Estimates, from a fitted model

Columns: ML-estimated static dielectric constant; ML-estimated volume per atom [Å³/atom]
CaI2O4 9 17.3
Fm-3m SbO 30 17.0
thulium calcium oxide (TmCaO3) 19 13.8
calcium lanthanum indium oxide (Ca4LaIn3O10) 18 14.2
Pb4HoFe3O10 40 14.1
titanium chromium oxide (TiCrO4) 24 10.9
Cr3Nd4CsSb2O16 16 13.3
I4/m Cu0.1Ba1.9DyNbCe0.018O6.04 33 14.9